ML estimates (not calculations)

1. CaZrSiO5 (C2/c), Si_Zr: ML-r2SCAN with HSE06 band edges (remark: further charges may be stable) transition level above valence band (+1/0) 1.44 eV
2. ScOBr (P4/nmm), O on Br's site: ML-r2SCAN+rVV10 with HSE06 band edges (remark: further charges may be stable) transition level above valence band (+1/0) 1.00 eV
3. GaAlO3 (C2/m), Si_Ga: ML-HSE06 hybrid DFT (remark: further charges may be stable) transition level above valence band (+1/0) 5.16 eV
4. Bi2SeS2 (R-3m), S_Se: ML-r2SCAN+rVV10 with HSE06 band edges (remark: further charges may be stable) transition level above valence band (+1/0) 0.04 eV
5. Sn(SCN)2 (P-1), Sn_i: ML-DD-RSH-CAM (remark: further charges may be stable) transition level above valence band (+1/0) 2.09 eV
6. MgZn2O3 (Imm2), Al_Mg: ML-HSE06 hybrid DFT (remark: further charges may be stable) transition level above valence band (+1/0) 3.19 eV
7. Zn3TeS2 (Fdd2), Te_Zn: ML-DD-RSH-CAM (remark: further charges may be stable) transition level above valence band (+1/0) 1.24 eV
8. Zn2Si2As3P (C2), Al_Zn: ML-r2SCAN with HSE06 band edges (remark: further charges may be stable) transition level above valence band (+1/0) 1.76 eV
9. HfSnO4 (Cmmm), Ta_Hf: ML-DD-RSH-CAM (remark: further charges may be stable) transition level above valence band (+1/0) 4.90 eV
10. Ba2MgBiSb (Cmc21), Ni_Mg: ML-HSE06 hybrid DFT (remark: further charges may be stable) transition level above valence band (+1/0) 0.01 eV
11. Y2AlVO6 (P21/c), W on Y's site: ML-r2SCAN with HSE06 band edges (remark: further charges may be stable) transition level above valence band (+1/0) 2.08 eV
12. Ca2ZrTiGe2O10 (P-1), Sb on Ge's site: ML-r2SCAN with HSE06 band edges (remark: further charges may be stable) transition level above valence band (+1/0) 3.85 eV